Estimated by a model fitted to DFT

Within ML-estimated hybrid DFT (HSE06), interstitial O neighboring Y incorporated on the Si sublattice in low quartz (SiO2) is found to have an association energy (isolated defects minus complex) for Y_Si⁻ + O_i⁰ → (Y_Si–O_i)⁻ of 0.86 eV.

Within estimated hybrid DFT (HSE06), Te on O's site next to interstitial Fe in Si2N2O (Cmc21) is found to have an association energy (isolated defects minus complex) for Te_O⁰ + Fe_i⁰ → (Te_O–Fe_i)⁰ of 0.72 eV.

Within ML-predicted hybrid DFT (HSE06), substitutional S neighboring substitutional Ru in cubic C (Fd-3m, no. 227) is found to have an association energy (isolated defects minus complex) for Ru_C⁰ + S_C⁰ → (Ru_C–S_C)⁰ of 2.88 eV.

Nb incorporated on the Zn sublattice neighboring Nb incorporated on the Zn sublattice in sphalerite ZnTe was studied in ML-estimated hybrid DFT (HSE06), where its association energy (isolated defects minus complex) for Nb_Zn⁺ + Nb_Zn⁺ → (Nb_Zn–Nb_Zn)²⁺ equals -0.12 eV.

Within estimated hybrid DFT (HSE06), P on Hf's site next to Sr on Hf's site in HfO2 (Pca21) is found to have an association energy (isolated defects minus complex) for P_Hf⁺ + Sr_Hf²⁻ → (P_Hf–Sr_Hf)⁻ of 1.1 eV.

Within ML-predicted hybrid DFT (HSE06), Sb incorporated on the Ga sublattice neighboring Hf incorporated on the Ga sublattice in alpha-GaN is found to have an association energy (isolated defects minus complex) for Hf_Ga⁺ + Sb_Ga²⁺ + e⁻ → (Hf_Ga–Sb_Ga)²⁺ of -0.49 eV.

Within surrogate hybrid DFT (HSE06), an interstitial Cu atom neighboring a Si vacancy in diamond cubic Si (Fd-3m, no. 227) is found to have an association energy (isolated defects minus complex) for Va_Si⁰ + Cu_i⁺ → (Va_Si–Cu_i)⁺ of 1.22 eV.

Interstitial O neighboring As incorporated on the Ga sublattice in beta-Ga2O3 (C2/m, no. 12) was studied in surrogate hybrid DFT (HSE06), where its association energy (isolated defects minus complex) for As_Ga⁰ + O_i²⁻ → (As_Ga–O_i)²⁻ equals 0.66 eV.

Within ML-predicted hybrid DFT (HSE06), Zn incorporated on the W sublattice neighboring Ti incorporated on the W sublattice in 2H-WSe2 is found to have an association energy (isolated defects minus complex) for Ti_W⁻ + Zn_W⁻ → (Ti_W–Zn_W)²⁻ of 0.13 eV.

Within ML-predicted hybrid DFT (HSE06), Sr on Zr's site next to interstitial O in monoclinic ZrO2 (P21/c) is found to have an association energy (isolated defects minus complex) for neutral defects of 1.5 eV.

Within estimated hybrid DFT (HSE06), Zn incorporated on the In sublattice neighboring Sr incorporated on the In sublattice in zinc blende InP (F-43m, no. 216) is found to have an association energy (isolated defects minus complex) for neutral defects of 0.68 eV.

Within ML-hybrid DFT (HSE06), Te incorporated on the O sublattice neighboring Be incorporated on the Sr sublattice in tetragonal TiSrO3 is found to have an association energy (isolated defects minus complex) for Be_Sr⁰ + Te_O⁰ → (Be_Sr–Te_O)⁰ of 1.1 eV.

La incorporated on the Zr sublattice neighboring Cu incorporated on the Zr sublattice in monoclinic ZrHfO4 (Pc, no. 7) (ordered alloy) was studied in ML-predicted hybrid DFT (HSE06), where its association energy (isolated defects minus complex) for Cu_Zr⁺ + La_Zr⁺ → (Cu_Zr–La_Zr)²⁺ equals 1.12 eV.

An interstitial Li atom neighboring vanadium incorporated on the Si sublattice in 4H-SiC was studied in estimated hybrid DFT (HSE06), where its association energy (isolated defects minus complex) for neutral defects equals 2.3 eV.

Within ML-estimated hybrid DFT (HSE06), an interstitial Ni atom neighboring Y incorporated on the Ca sublattice in fluorite CaF2 is found to have an association energy (isolated defects minus complex) for Y_Ca⁺ + Ni_i⁺ → (Y_Ca–Ni_i)²⁺ of -0.41 eV.

An interstitial C atom neighboring Al incorporated on the Ce sublattice in ceria (CeO2) was studied in surrogate hybrid DFT (HSE06), where its association energy (isolated defects minus complex) for Al_Ce⁰ + C_i⁴⁺ → (Al_Ce–C_i)⁴⁺ equals 1.68 eV.

Within ML-estimated hybrid DFT (HSE06), Sb incorporated on the Ga sublattice neighboring B incorporated on the Ga sublattice in zinc blende GaAs is found to have an association energy (isolated defects minus complex) for B_Ga⁰ + Sb_Ga²⁺ → (B_Ga–Sb_Ga)²⁺ of 0.01 eV.

Within surrogate hybrid DFT (HSE06), an interstitial H atom neighboring Zn incorporated on the Y sublattice in cubic Y2O3 (Ia-3, no. 206) is found to have an association energy (isolated defects minus complex) for Zn_Y⁺ + H_i⁺ → (Zn_Y–H_i)²⁺ of 0.38 eV.

Within ML-predicted hybrid DFT (HSE06), an interstitial Co atom neighboring S incorporated on the O sublattice in cubic In2O3 is found to have an association energy (isolated defects minus complex) for EF = Ev + Eg/2 of -0.39 eV.

An interstitial Mn atom neighboring Ta incorporated on the Ge sublattice in alpha-quartz GeO2 (P3121, no. 152) was studied in ML-hybrid DFT (HSE06), where its association energy (isolated defects minus complex) for EF = Ev + Eg/2 equals -0.62 eV.

Within ML-estimated hybrid DFT (HSE06), C on Si's site next to Ta on Si's site in β-Si3N4 (P63/m) is found to have an association energy (isolated defects minus complex) for p-type limit, EF = Ev of 0.27 eV.

Within estimated hybrid DFT (HSE06), interstitial O neighboring C incorporated on the O sublattice in alpha-Al2O3 is found to have an association energy (isolated defects minus complex) for C_O⁻ + O_i⁰ → (C_O–O_i)⁻ of 2.2 eV.

Within surrogate hybrid DFT (HSE06), an interstitial Mn atom neighboring B incorporated on the Sn sublattice in cassiterite (SnO2) is found to have an association energy (isolated defects minus complex) for B_Sn⁻ + Mn_i²⁺ → (B_Sn–Mn_i)⁺ of 2.36 eV.

Ti incorporated on the Zn sublattice neighboring Sn incorporated on the Zn sublattice in sphalerite ZnSe was studied in ML-hybrid DFT (HSE06), where its association energy (isolated defects minus complex) for neutral defects equals 0.25 eV.